Estimates, from a fitted model

For each compound: ML-estimated band gap [electron-volts]; ML-estimated total thermal conductivity [W/mK]; ML-estimated relative permittivity; ML-estimated bulk modulus [GPa]; ML-estimated characteristic Debye temperature [kelvins]
Rb₃P₂S₈: 2.94, 0.97, 7.3, 14, 179
V₂Rb₄S₁₁: 1.80, 1.03, 7.8, 18, 189
AlCd₂AgSe₄: 1.86, 0.97, 9.1, 53, 193
Mn0.02Ga1.98Se3: 2.16, 2.20, 10.7, 46, 238
YbGaO3 [Pnma]: 3.59, 5.1, 19.4, 200, 493
Zn₀.₇₉Cd₀.₂₁S: 3.22, 5.4, 8.5, 73, 307
Ga₀.₇₁In₀.₂₉As₀.₆₆Sb₀.₃₄: 0.67, 5.3, 15.1, 65, 277
ordered Mg₅InCsS₂.₅Se₄.₅: 2.96, 1.28, 8.5, 35, 229
BeRbSb: 1.38, 5.7, 10.3, 30, 243
MnBiPS: 0.46, 3.10, 21.5, 49, 198
Ag₂SrSiSe₄: 1.60, 0.499, 12.5, 45, 183
HSeO4: 4.67, 2.32, 5.6, 17, 243
Tl₃CsBrCl₃: 3.45, 0.295, 19.6, 16, 116
PbZn₂O₄: 2.12, 4.27, 13.9, 160, 340
PbCSeN₀.₉₇O₀.₀₃Cl: 3.05, 0.80, 18.1, 27, 159
Tl₃RbGeO₇: 2.29, 1.92, 13.7, 90, 246
ZrMg₂O₄ [#227]: 5.72, 6.8, 12.2, 150, 652
BaNb0.7Ta0.3O2N: 1.82, 2.35, 78, 150, 425
Zn₄K₁₀Ge₄Se₁₇: 2.39, 0.88, 8.3, 21, 191
CuKBr₃: 1.83, 0.72, 7.6, 15, 140
PbK₈O₆: 2.32, 1.76, 9.3, 40, 288
Zn0.99Ca0.01O: 3.29, 25.5, 8.3, 140, 420
Cs₀.₀₄Rb₀.₉₆LuS₂: 3.98, 2.58, 10.3, 49, 259
Na₀.₇Ag₀.₃F: 4.94, 2.51, 6.6, 54, 352